Estimated by a model fitted to DFT

fcc Pt(110) on top of orthorhombic La2TiO5(001); surrogate r2SCAN+rVV10 (remark: this method failed a lab check: work of separation); work of separation: 2 J/m²
P63/mmc Os(10-11) on Fm-3m Na2Se(110); surrogate r2SCAN+rVV10 (remark: this method failed a lab check: work of separation); work of separation: 1.4 J/m²
cubic AgBr(100) on top of orthorhombic FeP2(010); surrogate r2SCAN+rVV10; work of separation: 0.7 J/m²
α-Ti3SiC2(0001) on top of cubic CeO2(111); surrogate r2SCAN+rVV10 (remark: this method failed a lab check: work of separation); work of separation: 3.8 J/m²
hexagonal TaS2(0001) on top of cubic NaBr(100); surrogate r2SCAN+rVV10 (remark: this method failed a lab check: work of separation); work of separation: 0.3 J/m²
monoclinic NbTe2(20-1) on top of rhombohedral CdCl2(0001); surrogate r2SCAN+rVV10 (remark: this method failed a lab check: work of separation); work of separation: 0.3 J/m²
tetragonal Mo5Si3(101) on top of tetragonal Nb5Si3(101); surrogate r2SCAN+rVV10; work of separation: 5.7 J/m²
P63mc CdBr2(0001) [4H polytype] on P-3m1 Nd2O2S(0001); surrogate r2SCAN+rVV10; work of separation: 0.4 J/m²